La4PtSe2Ag [P2/m]; ML-HSE; predicted band gap 0.00 eV
CsTcHBr6 [P-1]; ML-HSE; predicted band gap 2.44 eV
NaThAsS [#129]; ML-HSE; predicted band gap 0.97 eV
rubidium germyl (RbGeH$_3$) [#160]; ML-GW (G0W0@r²SCAN); predicted band gap 3.41 eV
(IF6)(BiF4) [P4/n]; ML-HSE; predicted band gap 4.28 eV
tin(II) selenide (SnSe) [#160]; ML-HSE; predicted band gap 0.19 eV
K$_2$NaInAs$_2$ [#129]; ML-G0W0 with spin-orbit coupling; predicted band gap 1.37 eV
SnGeSiS$_6$ [#14]; ML-HSE; predicted band gap 2.90 eV
K2Rb2Fe2S5 [I41/amd]; ML-GW (G0W0@r²SCAN); predicted band gap 2.51 eV
La$_3$CO$_2$ [#70]; ML-HSE; predicted band gap 0.00 eV
Na$_3$WF$_7$ [#127]; ML-HSE; predicted band gap 2.58 eV
Ca$_4$ZrO$_6$ [#167]; ML-HSE; predicted band gap 5.47 eV
Ba5Tc3O15(NO3) [P63cm]; ML-HSE; predicted band gap 3.52 eV
SrCu$_2$Al [#194]; ML-HSE; predicted band gap 0.00 eV
yttrium orthoniobate (YNbO$_4$) [#15]; ML-evGW0; predicted band gap 6.01 eV
Cs$_2$SrCdI$_6$ [#14]; ML-HSE; predicted band gap 3.66 eV
ReB$_{26}$N$_{27}$ [#8]; ML-HSE; predicted band gap 2.05 eV
Ac$_4$O$_5$S [#164]; ML-HSEsol; predicted band gap 4.14 eV
K2MgTe2 [P-4m2]; ML-HSE; predicted band gap 2.76 eV
Li3Y3SnS8 [P63/mmc]; ML-HSE; predicted band gap 1.72 eV
Ba$_6$Zn$_7$H$_{26}$ [#71]; ML-HSE; predicted band gap 3.49 eV
MgZn13P4Se8 [R3]; ML-HSE; predicted band gap 2.05 eV
RaBa$_3$O$_4$ [#221]; ML-HSE; predicted band gap 3.09 eV
CsTl$_5$Br$_6$ [#12]; ML-HSE; predicted band gap 3.32 eV